Estimates from a network trained on simulations for known or invented materials (not calculations).

[ML-r2SCAN meta-GGA] titanium aluminum silicide (Ti4Al3Si) (space group No. 123): bulk resistivity at room temperature = 23.2 μΩ-cm
[ML-r2SCAN+rVV10 with HSE06 band edges] bismuth indium tin selenide (Bi3InSn2Se8) (space group No. 12), Zn-for-In substitution (remark: further charges may be stable): acceptor level (0/-1) above Ev = 0.00 eV
[ML-HSE06 + spin-orbit coupling] In0.0625Ga0.9375N–ZnO heterointerface, pseudomorphic on Al0.5Ga0.5N(0001) (remark: this method failed a lab check): band offset VBM(In0.0625Ga0.9375N) − VBM(ZnO) = -0.03 eV
[ML-r2SCAN+rVV10] Ga2O3SSr (space group No. 166) (remark: without LO-TO splitting): highest phonon wavenumber at q = 0 (without LO–TO splitting) = 776 cm^-1
[ML-DFT (PBEsol)] Nb3Fe2Pd (space group Fd-3m): G-modulus = 62 GPa
[ML-HSE06 + spin-orbit coupling] GaAs0.1875Sb0.8125–In0.6875Ga0.3125As0.5P0.5 heterointerface, pseudomorphic on GaAs(001) (remark: this method failed a lab check): band offset CBM(In0.6875Ga0.3125As0.5P0.5) − CBM(GaAs0.1875Sb0.8125) = -0.42 eV
[ML-HSE06 + spin-orbit coupling] In0.625Al0.375As–In0.3125Ga0.6875Sb heterointerface, pseudomorphic on Al0.75Ga0.25Sb(110) (remark: this method failed a lab check): band offset VBM(In0.625Al0.375As) − VBM(In0.3125Ga0.6875Sb) = -0.75 eV
[ML-r2SCAN+rVV10] monolayer GaS on Cu3Au(111): unrelaxed separation energy per unit area = 0.50 J m⁻²
[ML-r2SCAN meta-GGA] chromium palladium nitride (Cr3PdN) (space group No. 115), pair of Cr_Pd and Pd_Cr antisite defects, charge: 0: formation energy of a pair of neighbouring anti-site defects = 2.13 eV
[ML-r2SCAN+rVV10 with HSE06 band edges] orthorhombic perovskite-structured YAlO3(010) with a Nb(110) overlayer: n-type Schottky barrier height = 3.40 eV
[ML-r2SCAN+rVV10 with HSE06 band edges] S3TeZn (space group No. 62), interstitial S, under the most favorable growth conditions for the defect (remark: further charges may be stable): defect formation enthalpy with the Fermi energy at midgap = 1.15 eV
[ML-r2SCAN meta-GGA] ZnMo gate electrode on a-SiO2 (remark: a learned potential made the glass; this method failed a lab check): effective metal work function = 3.98 eV
[ML-r2SCAN+rVV10] ML PtS2 supported on Mo(111): unrelaxed separation energy per unit area = 4.37 J m⁻²
[ML-r2SCAN+rVV10] SiO2(101) (α-cristobalite type) with a RuAl(110) overlayer (remark: this method failed a lab check): reversible work per unit area to separate the interface into two free surfaces = 0.30 J m⁻²
[ML-r2SCAN meta-GGA] lithium thallium iodide (LiTlI2) (space group No. 147): G-modulus = 5.3 GPa
[ML-r2SCAN+rVV10 with HSE06 band edges] Pnma LaYO3(001) on P4/nmm PbClF(001), fit 2: band offset VBM(LaYO3) − VBM(PbClF) = 0.51 eV